ML estimates for materials that may not exist (not first-principles results)

[an ML model of a dielectric-dependent hybrid + SOC] β-Al1.25Ga0.75O3–β-Al0.75Ga1.25O3 heterointerface, coherently strained to (−201)-oriented β-Ga2O3 (remark: this method failed a lab check): E_c(second layer) - E_c(first layer) = -0.5 eV
[ML-r2SCAN] Tb4GeO2In (P-6m2, #187): Drude plasma energy ħΩ_p = 3.3 eV
[ML-r²SCAN with HSE06's shift] amorphous Si48Co33N19 oxynitride with 5% N (remark: a learned potential made the glass; this method failed a lab check): predicted Tauc gap energy E_T = 4.3 eV
[ML-DD-RSH-CAM] HfTe2O8 (P213, #198), O vacancy (remark: further charges may be stable): donor level (+/0) above E_v = 3.5 eV